Machine-learning estimates, not calculations

Formula  Symmetry  Case  Method  Remark  Result
α-Al2O3  -  C_{Al}-Cu_{Al} pair  ML-HSE  shallow levels aren't counted  transition level above valence band (-1/-2) 5.64 eV
diamond cubic Si  Fd-3m  Pt on Si's site next to interstitial Cl  surrogate HSE  -  binding energy (positive if they attract) (Pt_Si(-1) + Cl_i(0) → Pt_Si–Cl_i(-1)) 1.37 eV
wurtzite GaN  P6_3mc, #186  Sn_{Ga}-Ta_{Ga} pair  ML-estimated HSE  shallow levels aren't counted  transition level above valence band (+3/+2) 2.03 eV
cubic ZnTe  -  Al_{Zn}-P_{Zn} pair  surrogate HSE  -  binding energy (positive if they attract) (Fermi level at the valence band's top) -0.1 eV
SrTiO3  I4/mcm  Y migration by the interstitial mechanism, tetragonal, charge +3  ML-r²SCAN  -  migration barrier 1.8 eV
4H-SiC  P63mc  B on C's site next to Mn on C's site  surrogate HSE  -  binding energy (positive if they attract) (B_C(-1) + Mn_C(+1) → B_C–Mn_C(0)) 0.84 eV
romarchite (SnO)  -  Sn-site Zr next to vanadium in an interstitial position  ML-HSE  -  binding energy (positive if they attract) (Zr_Sn(0) + vanadium_i(+1) → Zr_Sn–vanadium_i(+1)) 0.26 eV
wurtzite AlN  P63mc  interstitial H next to interstitial Li  ML-predicted HSE  -  binding energy (positive if they attract) (Fermi level at the valence band's top) -0.31 eV
h-BN  P6_3/mmc, #194  Zr_{B}-K_{i} pair  ML-predicted HSE  -  binding energy (positive if they attract) (Zr_B(+1) + K_i(+1) → Zr_B–K_i(+2)) -0.31 eV
ordered crystalline ZnGaInO4  P2/m, #10  interstitial Ca diffusion, q = +2  ML-r²SCAN  -  migration barrier 1.16 eV
HfO2  Pca21  Fe migration by the interstitial mechanism, polar orthorhombic, charge +1  ML-HSE  -  migration barrier 2.3 eV
rutile GeO2  P4_2/mnm, #136  migration of the Ga_{Ge}–V_{Ge} pair, q = -5  surrogate HSE  -  migration barrier 2.31 eV
bulk 2H-WS2  P6_3/mmc, #194  interstitial Bi diffusion, q = +3  ML-predicted r²SCAN  -  migration barrier 1.58 eV
BAs  F-43m  Ti migration by the interstitial mechanism, zinc-blende, charge +3  ML-HSE  -  migration barrier 2.6 eV
zinc-blende ZnS  F-43m, #216  C_{Zn}-Mn_{i} pair  surrogate HSE  -  binding energy (positive if they attract) (C_Zn(+1) + Mn_i(+1) → C_Zn–Mn_i(+2)) 1.26 eV
2H-MoS2  P6_3/mmc, #194  Be_{Mo}-H_{i} pair  ML-predicted HSE  shallow levels aren't counted  transition level above valence band (-1/-2) 0.94 eV